{"formula": "Nb3Pd2N", "sg": "Cmmm", "xc": "ML-DFT (r2SCAN)", "reflectance at 550 nm [%]": 59.4}
{"formula": "CdMn12", "sg": "Imm2", "xc": "ML-DFT (r2SCAN)", "reflectance at 550 nm [%]": 51.5}
{"formula": "SrPtRu2Si", "sg": "I4mm", "xc": "ML-DFT (r2SCAN)", "reflectance at 550 nm [%]": 51.9}
{"formula": "Ba18Mg3Ti6V3O2", "sg": "P4/mmm", "xc": "ML-r2SCAN+rVV10", "reflectance at 550 nm [%]": 47.9}